Machine-learning estimates, not calculations

When a film of trigonal dititanium oxide (0001) on β-W(110) is calculated with ML-estimated r2SCAN+rVV10, the work of separation W$_{sep}$ is 5.39 J/m^2.
When nickel(001)/tungsten disilicide (110) is calculated with ML-estimated r2SCAN+rVV10 (remark: this method has passed no lab check, and failed one on pairs that react), the work of separation W$_{sep}$ is 4.69 J/m^2.
When a film of bcc cesium(100) on cubic tin telluride (100) is calculated with ML-estimated r2SCAN+rVV10 (remark: this method failed a lab check: work of separation), the work of separation W$_{sep}$ is 0.64 J/m^2.
We ran ML-estimated r2SCAN+rVV10 on a film of monoclinic Hf$_{2}$Te(100) on hexagonal niobium diboride (11-20) and found that its work of separation W$_{sep}$ is 2.6 J/m^2.
When a film of hexagonal titanium diboride (10-12) on L10 platinum manganese (110) is calculated with ML-estimated r2SCAN+rVV10, the work of separation W$_{sep}$ is 3.96 J/m^2.
When a film of cubic ZrRh$_{3}$(110) on hexagonal thulium(0001) is calculated with ML-estimated r2SCAN+rVV10, the work of separation W$_{sep}$ is 4.65 J/m^2.
We ran ML-estimated r2SCAN+rVV10 on a film of hexagonal SrAg$_{5}$(0001) on bcc lithium(111) and found that its work of separation W$_{sep}$ is 1.66 J/m^2.
We ran ML-estimated r2SCAN+rVV10 on a film of rock-salt thorium monophosphide (100) on orthorhombic iron diselenide (101) (remark: this method failed a lab check: work of separation) and found that its work of separation W$_{sep}$ is 1.3 J/m^2.
When a film of hexagonal SrAg$_{5}$(0001) on trigonal Ho$_{2}$O$_{2}$Se(0001) is calculated with ML-estimated r2SCAN+rVV10 (remark: this method failed a lab check: work of separation), the work of separation W$_{sep}$ is 0.95 J/m^2.
We ran ML-estimated r2SCAN+rVV10 on a film of delafossite PtCoO$_{2}$(0001) on orthorhombic titanium monosilicide (210) and found that its work of separation W$_{sep}$ is 5.66 J/m^2.
When a film of marcasite-type osmium diantimonide (110) on cubic barium fluoride (110) is calculated with ML-estimated r2SCAN+rVV10, the work of separation W$_{sep}$ is 0.35 J/m^2.
When Au(111) on SiC(10−10) (4H structure) is calculated with ML-estimated r2SCAN+rVV10 (remark: this method failed its lab check), the work of separation W$_{sep}$ is 2.53 J/m^2.
When P6/mmm YB2(10-11) on R-3m Bi(01-12) is calculated with ML-estimated r2SCAN+rVV10, the work of separation W$_{sep}$ is 1.72 J/m^2.
We ran ML-estimated r2SCAN+rVV10 on a film of hexagonal niobium diboride (10-11) on cubic hafnium carbide (100) and found that its work of separation W$_{sep}$ is 2.35 J/m^2.
We ran ML-estimated r2SCAN+rVV10 on a film of fcc aluminum(100) on L12 trinickel silicide (100) and found that its work of separation W$_{sep}$ is 5.03 J/m^2.
When Ga(010) on ZnF2(110) (rutile structure) is calculated with ML-estimated r2SCAN+rVV10 (remark: this method failed a lab check: a work of adhesion's change between two substrates), the work of separation W$_{sep}$ is 0.64 J/m^2.
We ran ML-estimated r2SCAN+rVV10 on a film of tetragonal titanium aluminide (101) on fcc cobalt(100) and found that its work of separation W$_{sep}$ is 4.89 J/m^2.
When a film of δ-UO$_{3}$(100) on orthorhombic strontium hafnate (010) is calculated with ML-estimated r2SCAN+rVV10, the work of separation W$_{sep}$ is 1.54 J/m^2.
We ran ML-estimated r2SCAN+rVV10 on La(001) on Y-ended YB2(0001) (aluminium diboride structure) (remark: this method has passed no lab check, and failed one on pairs that react) and found that its work of separation W$_{sep}$ is 1.6 J/m^2.
We ran ML-estimated r2SCAN+rVV10 on Cmcm La3TaO7(110) on I-42d CuGaSe2(101) and found that its work of separation W$_{sep}$ is 1.14 J/m^2.
When a film of trigonal Zr$_{5}$Te$_{6}$(10-10) on α-Pt$_{2}$Si(101) is calculated with ML-estimated r2SCAN+rVV10, the work of separation W$_{sep}$ is 1.89 J/m^2.
When a film of rock-salt neodymium antimonide (100) on tetragonal lanthanum oxybromide (001) is calculated with ML-estimated r2SCAN+rVV10 (remark: this method failed a lab check: work of separation), the work of separation W$_{sep}$ is 0.25 J/m^2.
We ran ML-estimated r2SCAN+rVV10 on a film of trigonal IrGe$_{4}$(10-10) on cubic YPo(100) and found that its work of separation W$_{sep}$ is 1.61 J/m^2.
When a film of cubic cadmium sulfide (110) on half-Heusler niobium iron antimonide (100) is calculated with ML-estimated r2SCAN+rVV10, the work of separation W$_{sep}$ is 1.52 J/m^2.
We ran ML-estimated r2SCAN+rVV10 on a film of monoclinic Nb$_{2}$Se(100) on fcc copper(100) and found that its work of separation W$_{sep}$ is 2.28 J/m^2.
We ran ML-estimated r2SCAN+rVV10 on a film of C15 YRh$_{2}$(110) on γ-Sr$_{2}$GeSe$_{4}$(100) (remark: this method failed a lab check: work of separation) and found that its work of separation W$_{sep}$ is 1.71 J/m^2.
We ran ML-estimated r2SCAN+rVV10 on Pa-3 PdAs2(100) on P63/mmc NiSb(10-11) and found that its work of separation W$_{sep}$ is 1.97 J/m^2.
We ran ML-estimated r2SCAN+rVV10 on a film of D03 triiron silicide (100) on antifluorite sodium oxide (110) (remark: this method failed a lab check: work of separation) and found that its work of separation W$_{sep}$ is 1.91 J/m^2.
When P6/mmm TiB2(10-12) on C2/m BaBiO3(10-1) is calculated with ML-estimated r2SCAN+rVV10 (remark: this method failed a lab check: work of separation), the work of separation W$_{sep}$ is 4.27 J/m^2.
We ran ML-estimated r2SCAN+rVV10 on a film of fcc palladium(111) on trigonal MgAl$_{2}$C$_{2}$(10-11) (remark: this method failed a lab check: work of separation) and found that its work of separation W$_{sep}$ is 2.68 J/m^2.
When Pnnm PtGe2(010) on R-3m TlSbTe2(0001) is calculated with ML-estimated r2SCAN+rVV10 (remark: this method failed a lab check: work of separation), the work of separation W$_{sep}$ is 0.52 J/m^2.
When a film of scheelite-type SrZnF$_{4}$(001) on tetragonal calcium peroxide (001) is calculated with ML-estimated r2SCAN+rVV10, the work of separation W$_{sep}$ is 0.66 J/m^2.